Surrogate-model predictions

{"compound": "monoclinic zirconium(IV) oxide", "space_group": "No. 14", "system": "substitutional beryllium impurity at the zirconium site paired with an oxygen interstitial", "method": "estimated HSE06", "complex binding energy (energy released on pairing) for (Be_Zr–O_i)^{4-} from Be_Zr^{2-} + O_i^{2-} [eV]": -0.22}
{"compound": "zinc-blende SiGe", "space_group": "No. 216", "system": "substitutional selenium impurity at the germanium site paired with the germanium vacancy, ordered arrangement of the alloy atoms", "method": "ML-HSE06", "complex binding energy (energy released on pairing) for E_F = E_v + E_g/2 [eV]": 1.57}
{"compound": "antiferrodistortive strontium titanium trioxide", "system": "substitutional sulfur impurity at the oxygen site paired with a substitutional yttrium impurity at the titanium site", "method": "ML-estimated HSE06", "complex binding energy (energy released on pairing) for Fermi level at the host's own trapped hole's level [eV]": 0.52}
{"compound": "hafnium zirconate (HfZrO4)", "space_group": "No. 7", "system": "substitutional boron impurity at the zirconium site paired with a substitutional strontium impurity at the hafnium site, ordered arrangement of the alloy atoms", "method": "ML-predicted HSE06", "complex binding energy (energy released on pairing) for (B_Zr–Sr_Hf)^{3-} from B_Zr^{-} + Sr_Hf^{2-} [eV]": 0.53}
{"compound": "periclase (magnesium monoxide)", "system": "substitutional carbon impurity at the oxygen site paired with a substitutional nitrogen impurity at the oxygen site", "method": "surrogate HSE06", "complex binding energy (energy released on pairing) for neutral pair from neutral constituents [eV]": 1.82}
{"compound": "calcium difluoride (CaF2)", "space_group": "No. 225", "system": "substitutional indium impurity at the calcium site paired with a substitutional oxygen impurity at the fluorine site", "method": "ML-HSE06", "complex binding energy (energy released on pairing) for (In_Ca–O_F)^{2+} from In_Ca^{+} + O_F^{+} [eV]": -0.31}
{"compound": "4H-carborundum", "system": "substitutional aluminum impurity at the silicon site paired with a substitutional fluorine impurity at the carbon site", "method": "estimated HSE06", "complex binding energy (energy released on pairing) for (Al_Si–F_C)^{2+} from Al_Si^{-} + F_C^{3+} [eV]": 2.29}
{"compound": "A-type lanthanum sesquioxide", "system": "substitutional carbon impurity at the oxygen site paired with the oxygen vacancy", "method": "ML-estimated HSE06", "complex binding energy (energy released on pairing) for (C_O–V_O)^{6+} from C_O^{4+} + V_O^{2+} [eV]": -0.48}
{"compound": "zinc-blende CdTe", "space_group": "F-43m", "system": "Ta on Cd's site next to a vacancy of Te", "method": "surrogate HSE06", "complex binding energy (energy released on pairing) for neutral pair from neutral constituents [eV]": 0.18}
{"compound": "CuAu-I ordered InGaAs2", "system": "substitutional tin impurity at the indium site paired with interstitial manganese, ordered arrangement of the alloy atoms", "method": "ML-estimated HSE06", "complex binding energy (energy released on pairing) for n-type limit, E_F = E_c [eV]": 0.07}
{"compound": "wurtzite GaN", "space_group": "P63mc", "system": "Ca on Ga's site next to Y on Ga's site", "method": "ML-estimated HSE06", "complex binding energy (energy released on pairing) for (Ca_Ga–Y_Ga)^{+} from Ca_Ga^{+} + Y_Ga^{0} [eV]": 0.07}
{"compound": "zinc-blende GaP", "space_group": "F-43m", "system": "Sc on Ga's site next to interstitial F", "method": "estimated HSE06", "complex binding energy (energy released on pairing) for (Sc_Ga–F_i)^{-} from Sc_Ga^{0} + F_i^{-} [eV]": 0.46}
{"compound": "zircon-type ZrSiO4", "system": "substitutional gallium impurity at the silicon site paired with a substitutional sulfur impurity at the oxygen site", "method": "ML-estimated HSE06", "complex binding energy (energy released on pairing) for E_F = E_v + E_g/2 [eV]": 0.32}
{"compound": "cubic yttrium sesquioxide", "system": "substitutional aluminum impurity at the yttrium site paired with a substitutional iodine impurity at the oxygen site", "method": "surrogate HSE06", "complex binding energy (energy released on pairing) for (Al_Y–I_O)^{4+} from Al_Y^{2+} + I_O^{2+} [eV]": 1.17}
{"compound": "beta-gallium sesquioxide", "system": "interstitial hydrogen paired with interstitial nitrogen", "method": "ML-predicted HSE06", "complex binding energy (energy released on pairing) for neutral pair from neutral constituents [eV]": 2.8}
{"compound": "wurtzite BeO", "space_group": "P63mc", "system": "Ta on Be's site next to Y on Be's site", "method": "ML-predicted HSE06", "complex binding energy (energy released on pairing) for E_F = E_v + E_g/2 [eV]": -0.25}